formula	symmetry	system	method	remark	result
GaAlO3	R32	Ti on Al's site	ML-r2SCAN with HSE06 band edges	further charges may be stable	transition level ε(1+/0) measured from the VBM 4.3 eV
amorphous Hf53Al29Si18 oxide	-	-	ML-DFT-r2SCAN	a learned potential made the glass	ε_s 13
h-BN monolayer/NiSi2(111) interface	-	-	ML-r2SCAN+rVV10	-	unrelaxed work of separation W_sep 0.3 J/m2
film of crystalline Ti3Hf on amorphous ZrO2	-	-	ML-DFT-r2SCAN	a learned potential made the glass; this method failed a lab check	effective work function of the metal on the dielectric 3.6 eV
TiN(001) on YF3(010) (β-YF3 structure)	-	-	ML-r2SCAN+rVV10 with HSE06 band edges	-	electron Schottky barrier 2.3 eV
SnAs4Se7	P-3m1	interstitial As	ML-r2SCAN+rVV10 with HSE06 band edges	further charges may be stable	transition level ε(1+/0) measured from the VBM 0.5 eV
BaZn3CdTe5	P2_13, #198	-	ML-DFT-HSE06	-	predicted energy gap 2.0 eV
amorphous Ti35La34Zr26Si5 oxide	-	-	ML-r2SCAN+rVV10	a learned potential made the glass	dens. 5.2 g/cm^3
SrZrxHf1−xO3 (x = 0.25)/PbHfxGe1−xO3 (x = 0.25) interface grown on LaAl0.5Ga0.5O3(001)	-	-	an ML model of a dielectric-dependent hybrid with spin–orbit coupling	this method failed a lab check	VBO (SrZr0.25Hf0.75O3 relative to PbHf0.25Ge0.75O3) -1.2 eV
amorphous Ge39As19Se27Te15	-	-	ML-r2SCAN+rVV10	a learned potential made the glass	tensile modulus 29 GPa
BaLaAlO4	P212121	(102) surface	ML-DFT-r2SCAN	-	E_surf 1.1 J/m2
ZnAlPS	Pmn21	-	ML-r2SCAN+D4	-	ΔE_f -0.9 eV per atom
amorphous Ge11Te47Se42	-	-	ML-r2SCAN+rVV10	a learned potential made the glass	dens. 5.0 g/cm^3
Al3Sc(111) on LaScO3(001) (orthorhombic perovskite structure)	-	-	ML-r2SCAN+rVV10	this method failed a lab check	work of separation 1.4 J/m2
Sc3Pt2Si2N3	I4/mmm, #139	-	ML-DFT-r2SCAN	-	G 96 GPa
PdIn contact on AlN(0001)	-	-	ML-DFT-r2SCAN	-	areal energy density of the interface 2.1 J/m2
Au	P63/mmc	dilute S solute	ML-DFT-r2SCAN	-	heat of solution ΔH_sol from the pure element 1.3 eV
SrHgH4	I4/mcm, #140	-	ML-r2SCAN+U+rVV10	-	predicted energy gap 2.2 eV
FeAl4O7	Cmcm, #63	-	ML-r2SCAN+U	-	G 57 GPa
Cu(001) coating on CaTiO3(001)	-	-	ML-r2SCAN+rVV10 with HSE06 band edges	-	electron Schottky barrier 0.2 eV
Ge3Cu3Se	Fd-3m	-	ML-DFT-r2SCAN	without LO-TO splitting	highest Γ-point phonon frequency 251 cm^-1
Ca15Cd16MnO16S16	P1, #1	-	ML-DFT-r2SCAN	-	G 30 GPa
ThTaN3	Pmn2_1, #31	-	ML-DFT-r2SCAN	without LO-TO splitting	highest Γ-point phonon frequency 817 cm^-1
Dy2Mo3B4	P2_1/c, #14	-	ML-DFT-r2SCAN	-	bulk modulus B_0 190 GPa